Throughout this document, values are a machine-learned model's estimates of what the named functional would produce, not calculations or measurements. Some random noise has been added.

Checked the surrogate HSE06 capture energy (drop in energy on adding one neutral interstitial to the neutral cluster) for Mn at an interstitial site added to a vacant site bordered by two C in substitutional positions in germanium and got about 4.7 eV.
Surrogate HSE06 puts the vacancy-dopant cluster binding energy (amount by which the neutral cluster lies below all its isolated neutral parts) for a vacancy decorated with one Si and three S on adjacent substitutional sites in germanium at 6.4 eV.
With the surrogate r2SCAN functional, the relaxed work of separation (impurity left on the energetically preferred surface) for a film of Ru(0001) on tugarinovite-type MoO2(010) with 9.9 atoms/nm² of C at the interface (remark: not checked against measurements) works out to 1.5 J/m2.
Entry for the nearest-neighbour pair of the H-on-O substitution and a single Cu interstitial in CeO2 (remark: all defects neutral): surrogate HSE06 defect-pair binding energy = 2.2 eV.
We report the surrogate HSE06 defect-defect binding energy for one In atom in place of a host Si atom and one Co atom in an interstitial position on neighbouring sites in SiGe, ordered as zinc blende (the real alloy is random) (remark: all defects neutral) as about 1.04 eV.
Property: defect-pair binding energy; system: an empty O lattice site adjacent to Sr occupying one La site in La2O3 (remark: all defects neutral); surrogate HSE06 value: 3.8 eV.
